# Machine-learning estimates for possibly hypothetical materials (not simulated directly)

ML-r2SCAN with HSE06 band edges gives WB₂ on AlSb (001) (remark: this method failed a lab check) an n-type SBH of 0.86 eV.
ML-r2SCAN with HSE06 band edges predicts that ScNi2Ga on diamond(111) (remark: this method failed a lab check) has an n-type SBH of 4.07 eV.
ML-r2SCAN with HSE06 band edges predicts that Hf2Au on Ge(111) (remark: this method failed a lab check) has an n-type SBH of 0.46 eV.
ML-r2SCAN with HSE06 band edges gives CuS on ZnTe(001) (remark: this method failed a lab check) an n-type SBH of 1.55 eV.
ML-r2SCAN with HSE06 band edges predicts that YSb on GaN (101̄0) (remark: this method failed a lab check) has an n-type SBH of 0.89 eV.
ML-r2SCAN with HSE06 band edges predicts that La₂Sn₅ on Si (110), with interfacial Li (remark: this method failed a lab check) has an n-type SBH of 0.55 eV.
ML-r2SCAN with HSE06 band edges gives Ti₂Ga on α-Ga₂O₃ (112̄0) (remark: this method failed a lab check) an n-type SBH of 0.25 eV.
ML-r2SCAN with HSE06 band edges gives TaAl₃ on GaN (0001̄) (remark: this method failed a lab check) an n-type SBH of 0.16 eV.
ML-r2SCAN with HSE06 band edges gives Nb₃Au on AlN (0001) (remark: this method failed a lab check) an n-type SBH of 2.49 eV.
ML-r2SCAN with HSE06 band edges predicts that HfZn₂ on ZnO (0001) (remark: this method failed a lab check) has an n-type SBH of -0.94 eV.
ML-r2SCAN with HSE06 band edges predicts that ScNi on GaN (0001) (remark: this method failed a lab check) has an n-type SBH of 0.68 eV.
ML-r2SCAN with HSE06 band edges predicts that Ta₅Si₃ on AlP (001) (remark: this method failed a lab check) has an n-type SBH of 0.63 eV.
ML-r2SCAN with HSE06 band edges gives ErZn₁₂ on Ge (001) (remark: this method failed a lab check; 4f levels left out) an n-type SBH of 0.42 eV.
ML-r2SCAN with HSE06 band edges gives Re₂P on diamond (001) (remark: this method failed a lab check) an n-type SBH of 4.41 eV.
ML-r2SCAN with HSE06 band edges gives ZrVSi on Cd₂SeTe (001) (remark: this method failed a lab check) an n-type SBH of -0.05 eV.
ML-r2SCAN with HSE06 band edges gives ScPd on diamond (110) (remark: this method failed a lab check) an n-type SBH of 4.36 eV.
ML-r2SCAN with HSE06 band edges gives MoSi₂ on N-terminated diamond (001) (remark: this method failed a lab check) an n-type SBH of 3.20 eV.
ML-r2SCAN with HSE06 band edges gives PtPb₄ on c-BN (110) (remark: this method failed a lab check) an n-type SBH of 2.06 eV.
ML-r2SCAN with HSE06 band edges predicts that MgPd on O-terminated diamond (111) (remark: this method failed a lab check) has an n-type SBH of 4.30 eV.
ML-r2SCAN with HSE06 band edges predicts that TiS on Si(111), with segregated Sb (remark: this method failed a lab check) has an n-type SBH of 0.24 eV.
ML-r2SCAN with HSE06 band edges predicts that WNi₄ on Ge (110) (remark: this method failed a lab check) has an n-type SBH of 0.58 eV.
ML-r2SCAN with HSE06 band edges gives Nb₃In on H-terminated diamond (001) (remark: this method failed a lab check) an n-type SBH of 4.91 eV.
ML-r2SCAN with HSE06 band edges gives PdCu on 6H-SiC (0001̄) (remark: this method failed a lab check) an n-type SBH of 1.06 eV.
ML-r2SCAN with HSE06 band edges gives HfIr₃ on ZnO (0001) (remark: this method failed a lab check) an n-type SBH of -0.71 eV.
ML-r2SCAN with HSE06 band edges gives TiSb on InP (110) (remark: this method failed a lab check) an n-type SBH of 0.21 eV.
ML-r2SCAN with HSE06 band edges gives MoB on Si (111) (remark: this method failed a lab check) an n-type SBH of 0.59 eV.
ML-r2SCAN with HSE06 band edges gives LaGe on 6H-SiC (0001) (remark: this method failed a lab check) an n-type SBH of 0.77 eV.
ML-r2SCAN with HSE06 band edges predicts that HfRh3 on InAlP2(001) (remark: this method failed a lab check) has an n-type SBH of 1.05 eV.
ML-r2SCAN with HSE06 band edges predicts that PtBi on H-terminated diamond (001) (remark: this method failed a lab check) has an n-type SBH of 4.88 eV.
ML-r2SCAN with HSE06 band edges gives NbN on Ge (111) (remark: this method failed a lab check) an n-type SBH of 0.68 eV.
ML-r2SCAN with HSE06 band edges gives NbIr₃ on ZnO (0001) (remark: this method failed a lab check) an n-type SBH of -0.32 eV.
ML-r2SCAN with HSE06 band edges gives AuSn on Ga₂AsSb (001) (remark: this method failed a lab check) an n-type SBH of 0.20 eV.